Estimates, from a fitted model

# ML-estimated thermal conductivity [W/mK]; ML-estimated Vickers hardness H_V [GPa]; ML-estimated bulk modulus B [GPa]; ML-estimated formation enthalpy [eV atom⁻¹]; ML-estimated average atomic volume [Å³ per atom]
Ge2.97Ni0.03N3.71O0.22, 20.1 16.1 166 -0.29 12.8
Mn6P7Pd16, 10.8 3.59 141 -0.54 14.3
Zr0.84Y0.16O1.926, 2.09 15.4 177 -3.79 11.9
ZnSnP0.31As1.69, 2.47 4.71 63 -0.25 25
Sb0.8As1.2MoSe, 2.76 4.21 84 -0.37 21
Zr1.12Ir0.245Pt0.735Sb0.9, 4.33 6.8 148 -1.05 21
Ti2.7Se0.3SnC2, 21.6 5.1 161 -0.86 13.5
SnCdPAs, 4.52 3.97 60 -0.17 26